Estimates, from a fitted model

Columns: ML-estimated room-temperature thermal conductivity [W/(cm K)]; ML-estimated θ_D [kelvins]; ML-estimated volume per atom [Å³]; ML-estimated formation enthalpy [eV/atom]
W$_3$GaHO$_{11}$, 0.022 339 12.49 -2.06
Er$_4$Ge$_5$O$_{16}$, 0.045 442 12.85 -2.83
InCa$_3$Sb$_3$, 0.013 232 30.3 -0.91
CsZr$_6$Sb$_2$, 0.058 239 25.4 -0.60
CdSiSb$_2$, 0.047 223 29.2 -0.03
HfNa$_2$SeO$_6$, 0.026 493 11.84 -2.16
Fd-3m Cd$_{0.8}$Mg$_{0.2}$Cr$_2$Se$_4$, 0.027 238 22.1 -0.76
Nb0.25Ta0.75AlO4, 0.026 579 11.06 -3.25
As$_{0.25}$P$_{1.75}$O$_5$, 0.038 507 12.39 -2.19
TiSe$_3$, 0.021 233 21.3 -1.01
AgCaGe, 0.25 287 21.4 -0.50
P6$_3$mc Zn$_{0.55}$Mg$_{0.45}$Se, 0.040 259 24.1 -1.16
Na3AlO2, 0.030 402 16.25 -1.70
Mg2YbP2, 0.041 380 21.3 -1.14
InLiGeO$_4$, 0.052 459 11.54 -2.09
Sn$_2$Bi$_2$O$_7$, 0.029 406 13.36 -1.66
R-3c P$_2$F$_6$, 0.017 157 17.52 -2.43
GaSiRh3, 0.09 376 13.56 -0.73
Cd2SiSnAs4, 0.031 246 25.5 -0.17
SrP$_6$O$_{11}$, 0.028 346 14.82 -2.43
Li$_{0.6}$Sn$_{1.9}$Ge$_{0.1}$As$_2$, 0.016 235 25.7 -0.25
As2Ga, 0.054 284 22.7 -0.28
GeSnTe$_3$, 0.012 151 31.0 -0.19
B$_{0.4}$Cr$_{0.6}$F$_7$Sn, 0.015 284 13.78 -2.73